Approximate values from a learned model:

At the ML model of a dielectric-dependent hybrid with spin–orbit coupling level, a KTa$_{0.5}$Nb$_{0.5}$O$_{3}$/KNbO$_{3}$ heterostructure on a (001) SrSnO$_{3}$ substrate (remark: this method failed a lab check) shows a CBO (KNbO$_{3}$ relative to KTa$_{0.5}$Nb$_{0.5}$O$_{3}$) of -0.28 eV. At the ML-r²SCAN+rVV10 level, the (112) surface of RbTlSe2 [I4/mcm] shows a VBM depth below vacuum of 5.04 eV. At the ML-r²SCAN+rVV10 level, C4H4ILiO5 [P21/c] shows a CBM effective mass of 5.3 m0. According to ML-r²SCAN, Ga$_{4}$Ta [I4/mmm, No. 139] has an estimated band gap of 0.00 eV. At the ML-r²SCAN+rVV10 level, amorphous Si67Ti33 oxynitride with 5% N (remark: a learned potential made the glass) shows a formation energy relative to the pure elements of -2.94 eV per atom. At the ML-HSE level, rhenium tetrabromide [C2/m, No. 12] shows an estimated band gap of 1.85 eV. At the ML-HSE level, interstitial Cu in C [Fd-3m] (remark: further charges may be stable) shows a (0/-) acceptor level above the valence band of 4.48 eV. According to ML-r²SCAN with HSE06 band edges, PdSb in contact with Si(111) (remark: this method failed a lab check) has an electron injection barrier of 0.62 eV. According to ML-r²SCAN, a-Te$_{54}$Se$_{27}$As$_{15}$Sn$_{4}$ (remark: a learned potential made the glass) has a total dielectric constant (electronic + ionic) of 25.5. According to ML-r²SCAN, CIr$_{2}$La$_{8}$Ru [P$\bar{1}$, No. 2] has an unscreened plasma frequency of 1.92 eV. At the ML-r²SCAN+rVV10 level, cubic NaF(100) grown on orthorhombic Ag$_{2}$SO$_{4}$(001), lattice match 2 (remark: this method failed a lab check) shows a separation work of 0.43 J/m^2. According to ML-r²SCAN, Au$_{24}$Fe$_{6}$Ga$_{4}$Ni$_{5}$ [P3m1, No. 156] has an unscreened plasma frequency of 4.00 eV. According to ML-HSE, the (111) cadmium metaborate surface [C2/c, No. 15] (from the bulk band edges) has a VBM depth below vacuum of 7.89 eV. According to ML-r²SCAN, La$_{2}$O$_{32}$Sr$_{29}$ [Cmmm, No. 65] (at 300 K) has a lattice thermal conductivity without isotope scattering of 5.1 W m-1 K-1. According to ML-r²SCAN with HSE06 band edges, MoNi$_{4}$ in contact with ZnO(000$\bar{1}$) (remark: this method failed a lab check) has an electron injection barrier of 0.04 eV. At the ML-r²SCAN level, AsBaCs [F$\bar{4}$3m, No. 216] shows a formation enthalpy of -0.93 eV per atom.